Estimates from a network trained on simulations for materials that may not exist:

Calculations on orthorhombic Ba2ScPO6 [#36] with ML-r²SCAN yield an electron polaron mass of 3.33 m_e. Calculations on hexagonal VSe [#194] with ML-r²SCAN yield a minimum lattice thermal conductivity of 0.88 W/(m K). Calculations on triclinic C10H12F2O8S2 [#2] with ML-r²SCAN+rVV10 shifted to the HSE06 gap yield a predicted onset above band gap of 0.072 eV. Calculations on La2B3C2 [P2/m] with ML-r²SCAN yield a longitudinal sound speed of 5.89 km/s.